Estimates, from a fitted model

Columns: ML-estimated modulus of rigidity [gigapascals]; ML-estimated Debye temperature [K]; ML-estimated temperature of fusion [K]
CaB2Rh2C: 60 397 1749
HoZr2: 29.9 231 1706
O7Ru2Dy2: 85 468 2031
CsH3S2O6: 7.5 215 483
Ce0.92Pr0.08B2Rh2C: 71 385 1848
Sr2HoTeO6: 72 451 2329
Ba0.92Ni4Bi5.79Sn6.21: 32.8 208 928
IrCr: 180 442 2279
Al0.8Co2.528Si3.792W0.88 [No. 221]: 103 534 1635
Mg2SiH2O5: 44.0 600 1315
GaFeCu2Au: 45.2 250 1018
NbSi0.582Pt0.388: 111 363 2237
Sr3Fe2Si3O12 [Ia-3d]: 80 623 1796
KNa2ZnF5: 21.8 360 990
TiZnCo2Bi2: 43.6 257 1140
K3Sb4F15: 10.9 208 609